In place of calculations or measurements, all entries below give a machine-learned model's estimate of what the named method would yield. Some random noise has been added.

Question: For a single F atom replacing Te and the Co-on-Zn substitution in adjacent positions in the ZnTe (F-43m) lattice, what is the pair binding energy (energy of the isolated neutral defects minus that of the neutral pair) in ML-estimated HSE06? Answer: 0.51 eV.
In the ML-estimated HSE06 description of one Mo atom adsorbed on the sheet and the Cl_S substitutional defect side by side in monolayer MoS2, the neutral complex binding energy is 2.3 eV.
The short answer is that the ML-estimated HSE06 binding energy (neutral pair relative to its separate neutral parts, positive if bound) for the first-neighbour pair formed by a single Au adatom and a single W adatom in monolayer MoSe2 is about 0.3 eV.
Here the defect-defect binding energy for Se at a site normally held by O immediately neighbouring W at a site normally held by Si in orthorhombic Si2N2O (remark: all defects neutral) is given by ML-estimated HSE06 as 1.4 eV.
Method: ML-estimated HSE06; property: pair binding energy (energy of the isolated neutral defects minus that of the neutral pair); structure: one Cr atom in an interstitial position and Cu occupying one Si site in adjacent positions in the 4H-SiC lattice; value: 4.60 eV.
Evaluating the pair dissociation energy (energy needed to split the neutral pair into isolated neutral defects) for a complex of O at an interstitial site and substitutional Br on the O site at nearest-neighbour separation in SiO2 (P3221) with ML-estimated HSE06 gives 3.3 eV.
Entry for Y substituting for Mo and the In_Mo substitutional defect on neighbouring sites in monolayer MoS2: ML-estimated HSE06 binding energy (drop in energy from two distant neutral defects to one neutral pair) = 1.0 eV.
Applied to substitutional Na on the Si site paired with the Cl_O substitutional defect at nearest-neighbour distance in HfSiO4 (remark: all defects neutral), ML-estimated HSE06 gives the pairwise binding energy as 7.2 eV.
ML-estimated HSE06 predicts the defect-defect binding energy for O at a site normally held by N and Au at a site normally held by Ga in adjacent positions in the GaN (P63mc) lattice (remark: all defects neutral) to be 3.0 eV.
We consider a pair of adjacent defects in β-Ga2O3 comprising one Si atom in place of a host Ga atom and the Co_i defect, for which the ML-estimated HSE06 pair binding energy (energy of the isolated neutral defects minus that of the neutral pair) is -0.14 eV.
In the case of Al at an interstitial site directly beside W occupying one Y site in bixbyite Y2O3, the binding energy (drop in energy from two distant neutral defects to one neutral pair) from ML-estimated HSE06 is 1.05 eV.
[ML-estimated HSE06] The complex binding energy (sum of the two neutral formation energies minus that of the neutral pair) for the nearest-neighbour pair of one Ta atom in an interstitial position and the Fe interstitial in polar orthorhombic HfO2 is about 0.5 eV.
Applied to a defect pair in monolayer WS2 with substitutional Br on the S site next to the Au-on-W substitution, ML-estimated HSE06 gives the binding energy (cost of moving the two defects far apart, all species neutral) as about 2.69 eV.
